Please note that all values here are machine-learned estimates of the indicated method's results, not actual calculations or measurements. Some random noise has been added.

The ML-estimated DFT-r2SCAN data give the segregation energy (best interface site versus semiconductor bulk, negative values favour pile-up) for the fluorine interstitial at the buried interface of amorphous Tm$_{0.7}$Al$_{0.3}$O$_{0.91}$N$_{0.39}$-covered SiGe$_{3}$ (001) (remark: an idealized interface; a learned potential made the glass) as about -2.0 eV.
ML-estimated DFT-HSE06 interstitial detachment energy (cost of moving the added interstitial far from the cluster, all species neutral) for the defect in diamond-cubic Ge made by adding one tantalum atom in an interstitial position to a complex of one vacancy and one Be on adjoining lattice sites: about 3.58 eV.
The value we adopt for the ML-estimated DFT-HSE06 pair binding energy (isolated defects minus complex) for neutral defects of Br_{O}–S_{i} in rock salt MgO is about 3.5 eV.
In the case of a Cu–P defect pair (Cu_i–P_O) in cuprite (Cu2O), the complex binding energy (energy released on pairing) for neutral defects from ML-estimated DFT-HSE06 is 1.8 eV.
Within the ML-estimated DFT-HSE06 approximation, the binding energy (positive if they attract) (between neutral defects) for the (Ca_Ti + Cu_Ti) complex in antiferrodistortive strontium titanate takes the value -0.41 eV.
If you need the complex binding energy (positive means attraction) for neutral defects for a B atom occupying a Ge lattice site next to a Hf atom occupying a Si lattice site (B_Ge–Hf_Si) in zinc-blende Si0.5Ge0.5 (an ordered alloy), ML-estimated DFT-HSE06 gives about 0.71 eV.
The ML-estimated DFT-HSE06 pairing energy (energy cost of separating the pair) for neutral defects for the N-W pair (N_C–W_i) in 3C-silicon carbide (F-43m, No. 216) is 1.16 eV.
Within the ML-estimated DFT-HSE06 approximation, the binding energy Eb (positive if bound) for neutral defects for an interstitial Li atom adjacent to O-site S (Li_i–S_O) in rhombohedral perovskite lanthanum aluminate takes the value -0.10 eV.
The short answer is that the ML-estimated DFT-r2SCAN dopant segregation energy (best interface site relative to the semiconductor interior, negative if the interface is preferred) for one boron atom in an interstitial position placed at the amorphous Zr$_{0.9}$Al$_{0.1}$O$_{1.95}$-on-Si (001) interface (remark: an idealized interface; a learned potential made the glass) is -3.00 eV.
The ML-estimated r2SCAN+rVV10 prediction for the relaxed work of adhesion of an interface holding silicon at a coverage of 0.62 ML between Cu (111) and corundum-type In$_{2}$O$_{3}$ (0001) (remark: this method failed a lab check: a work of adhesion's change between two substrates) is about 2.3 J/m².
